Output of a DFT surrogate for materials that may not exist (not simulated directly)

Calculations on BeAu on a Ge(110) substrate with ML-r2SCAN with HSE06 band edges (remark: this method failed a lab check) yield a Schottky barrier to the conduction band of 0.66 eV.

Calculations on BePd on an InAlAs2(001) substrate with ML-r2SCAN with HSE06 band edges (remark: this method failed a lab check) yield a Schottky barrier to the conduction band of 0.61 eV.

Calculations on Au3Cu on ZnO(000-1) with ML-r2SCAN with HSE06 band edges (remark: this method failed a lab check) yield a Schottky barrier to the conduction band of 0.94 eV.

Calculations on Zr6FeAl2 on a Si(111) substrate with ML-r2SCAN with HSE06 band edges (remark: this method failed a lab check) yield a Schottky barrier to the conduction band of 0.29 eV.

With ML-r2SCAN with HSE06 band edges, we obtain for ZrSi on a diamond(110) substrate (remark: this method failed a lab check) a Schottky barrier to the conduction band of 4.28 eV.

With ML-r2SCAN with HSE06 band edges, we obtain for AgZn on a Si(110) substrate, with B segregated at the interface (remark: this method failed a lab check) a Schottky barrier to the conduction band of 0.82 eV.

Calculations on Pt2Ge on a 6H-SiC(0001) substrate with ML-r2SCAN with HSE06 band edges (remark: this method failed a lab check) yield a Schottky barrier to the conduction band of 1.51 eV.

Calculations on Ti5Sn3 on a β-Ga2O3(001) substrate with ML-r2SCAN with HSE06 band edges (remark: this method failed a lab check) yield a Schottky barrier to the conduction band of -0.04 eV.

Calculations on Pd2As on a H-terminated diamond(001) substrate with ML-r2SCAN with HSE06 band edges (remark: this method failed a lab check) yield a Schottky barrier to the conduction band of 4.91 eV.

With ML-r2SCAN with HSE06 band edges, we obtain for OsO2 on Si(111) (remark: this method failed a lab check) a Schottky barrier to the conduction band of 0.41 eV.

Calculations on ZrPt3 on a diamond(001) substrate with ML-r2SCAN with HSE06 band edges (remark: this method failed a lab check) yield a Schottky barrier to the conduction band of 4.37 eV.

Calculations on ScB12 on a Ge(001) substrate with ML-r2SCAN with HSE06 band edges (remark: this method failed a lab check) yield a Schottky barrier to the conduction band of 0.45 eV.

With ML-r2SCAN with HSE06 band edges, we obtain for ZrIr2 on H-terminated diamond(111) (remark: this method failed a lab check) a Schottky barrier to the conduction band of 4.05 eV.

With ML-r2SCAN with HSE06 band edges, we obtain for VGe2 on a GaAs(110) substrate (remark: this method failed a lab check) a Schottky barrier to the conduction band of 0.64 eV.

With ML-r2SCAN with HSE06 band edges, we obtain for TaNi2 on a ZnO(000-1) substrate (remark: this method failed a lab check) a Schottky barrier to the conduction band of 0.22 eV.

With ML-r2SCAN with HSE06 band edges, we obtain for WNi4 on Si(001), with segregated S (remark: this method failed a lab check) a Schottky barrier to the conduction band of 0.47 eV.